At the ML-GGA-PBEsol level, Sn₈ErCa₇ (F222, no. 22) shows a shear modulus μ of 25.1 GPa.
According to ML-r²SCAN, the Cu–Tl antisite pair in InCu₂TlS₄ (I4̄, no. 82) (charge: 0) has an antisite pair formation energy (nearby sites) of 0.51 eV.
According to ML-GGA-PBEsol, Cr₃Cu (Pm3̄m, no. 221) has an electrical resistivity at 300 K of 34.5 μΩ·cm.
At the ML-r²SCAN level, Sr4Y9Ga12Pd8 (I4/mmm) shows a plasma energy ħω_p of 2.35 eV.
According to ML-HSE, Si vacancy in MgGa2SiN4 (I-42m) (remark: further charges may be stable) has a (+/0) defect level above the top of the valence band of 2.29 eV.
At the ML-r2SCAN+rVV10 level, LaBiSe3 (P21/m) (at 300 K) shows a lattice contribution to thermal conductivity in the isotopically pure limit of 1.28 W/(m·K).
According to ML-r2SCAN+rVV10, MoSnO₅ (Cc, no. 9) (remark: without LO-TO splitting) has an ω_max(Γ) of 934 cm^-1.
According to ML-r2SCAN+rVV10 with HSE06 band edges, a VSe₂ contact to MoS₂ monolayer (remark: this method failed a lab check) has a Schottky barrier Φn of 0.99 eV.
At the ML-r2SCAN with HSE06 band edges level, V2H on InAs(001) (remark: this method failed a lab check) shows a Schottky barrier Φn of -0.37 eV.
According to ML-r2SCAN+rVV10 with HSE06 band edges, I4/mmm Pr2O2Te(101) on P63/mmc MoTe2(0001), fit 2 (remark: 4f levels left out) has a valence band step from MoTe₂ to Pr₂O₂Te of 0.79 eV.
At the ML-r²SCAN level, amorphous Zr81Ta10Ga9 oxide (remark: a learned potential made the glass) shows a static dielectric constant of 22.6.
According to ML-r²SCAN, BiGeNbO6 (P1) has a shear modulus μ of 57 GPa.